Approximate values from a learned model for known or invented materials (not first-principles results).

ML-r2SCAN+rVV10 with HSE06 band edges gives a film of SiS2(110) on Al2Ge2O7(11-1) a VBM of SiS2 relative to Al2Ge2O7 of 1.94 eV.
ML-r2SCAN meta-GGA gives Rb4KPu3O12 [I4/m] an E_form of -2.49 eV per atom.
ML-r2SCAN+U gives K5Cr(PO4)2F2 [P-3] an effective hole mass of 24.5 m0.
ML-r2SCAN+rVV10 predicts that Sr3Co4Sn2 [C2/m] has an estimated band gap E_g of 0.00 eV.
ML-r2SCAN+rVV10 with HSE06 band edges predicts that phosphorus replacing sulfur in arsenic(III) sulfide (As2S3) [P21/c] (in the growth that favours it most) (remark: further charges may be stable) has a defect formation energy at mid-gap of 1.58 eV.
ML-r2SCAN with hybrid band edges gives a film of a-Nd2O3 on WSe2 monolayer (remark: a learned potential made the glass; this method failed a lab check; 4f levels left out) a CBM of Nd2O3 relative to WSe2 of 2.74 eV.
ML-r2SCAN+rVV10 gives a (10-10)-oriented surface of Ir2InSi [P-6m2] a work function φ of 4.67 eV.
ML-r2SCAN meta-GGA gives ScVGa3FeCo [P-3] a plasma frequency of 2.05 eV.
ML-r2SCAN+rVV10 predicts that Ni24H32I6N4Pb [P-1] has an estimated band gap E_g of 0.38 eV.
ML-r2SCAN meta-GGA gives an isolated Mn impurity in molybdenum (Mo) [Im-3m] a solution energy relative to the elemental solute of 0.24 eV.
ML-r2SCAN+rVV10 predicts that glassy Si32.9Al4.5O42.6N20 (remark: a learned potential made the glass) has a mass density (ρ) of 2.62 g/cm^3.
ML-r2SCAN+rVV10 gives HfN(100) grown on SnO(001) (remark: this method failed a lab check) a work of separation of 0.89 J/m2.